Surrogate-model predictions

| Compound | Theory | Remark | Work of separation [J/m²] |
|---|---|---|---|
| I4/mmm Sr₂TiO₄(001) covered by Fd3̄m LaPt₂(100) | surrogate r²SCAN+rVV10 | this method failed a lab check: work of separation | 1.3 |
| P4/mbm Hf3Si2(100) on Fm-3m Th(111) | surrogate r²SCAN+rVV10 | - | 2.7 |
| Pm-3m TbMg(100) on Fd-3m LiGa(111) | surrogate r²SCAN+rVV10 | - | 1.8 |
| P6₃/mmc LiO(112̄0) covered by Cmce BaSiN₂(010) | surrogate r²SCAN+rVV10 | - | 1 |
| Y(0001) on a MgTiO₃(101̄4) substrate | surrogate r²SCAN+rVV10 | this method failed a lab check: a work of adhesion's change between two substrates | 1.9 |
| P4/nmm PbClF(001) covered by P4/nmm LaOF(001) | surrogate r²SCAN+rVV10 | - | 0.9 |
| Cmcm FeAl₆(001) covered by Pm3̄m TiTc(110) | surrogate r²SCAN+rVV10 | - | 4.1 |
| Cmmm BiTi₈O₇(010) covered by Pm3̄m BaMoO₃(100) | surrogate r²SCAN+rVV10 | - | 1.4 |
| I4̄2d CdSnP₂(100) covered by Fm3̄m TbAs(100) | surrogate r²SCAN+rVV10 | this method failed a lab check: work of separation | 0.7 |
| P63/mmc V2GaC(10-10) on Im-3m Li(110) | surrogate r²SCAN+rVV10 | - | 1.6 |
| I4/mmm Sr3Ti2O7(001) on I4/mcm KN3(001) | surrogate r²SCAN+rVV10 | - | 0.3 |
| R-3c NaNO3(0001) on Cmc21 Si2N2O(010) | surrogate r²SCAN+rVV10 | - | 1.1 |